Rough figures, taken from calculations and perturbed at random

Within approximate HSE06, N on C's site next to O on C's site in 3C-SiC (space group F-43m) is found to have an E_bind (N(C)⁺¹ + O(C)⁺¹ -> (N(C)-O(C))⁺², energy cost of separating the pair) of -0.65 eV. Within approximate HSE06, the Fᵢ–Sc(Hf) complex in monoclinic HfO₂ (space group P2₁/c) (remark: Sc_Hf–F_i(0) can rearrange into a lower defect; the host may rearrange around Sc_Hf–F_i(0); Sc_Hf–F_i can rearrange into a lower defect; the host may rearrange around F_i(0); F_i can rearrange into a lower defect) is found to have an E_bind (Sc(Hf)⁰ + Fᵢ⁰ -> (Sc(Hf)-Fᵢ)⁰, energy cost of separating the pair) of 1.16 eV. Within approximate HSE06, the N(O)–As(Si) complex in low quartz (SiO₂) (remark: the host may rearrange around As_Si–N_O(-2)) is found to have an E_bind (Fermi level at the conduction band minimum, energy cost of separating the pair) of -0.09 eV. Mg on Al's site next to N on O's site in α-Al2O3 (space group R-3c) was studied in approximate HSE06, where its E_bind (Mg(Al)⁰ + N(O)⁺³ -> (Mg(Al)-N(O))⁺³, energy cost of separating the pair) equals 1.99 eV. The P(N)–Mn(Ga) complex in GaN was studied in approximate HSE06, where its E_bind (Mn(Ga)⁻¹ + P(N)⁰ -> (Mn(Ga)-P(N))⁻¹, energy cost of separating the pair) equals -0.02 eV.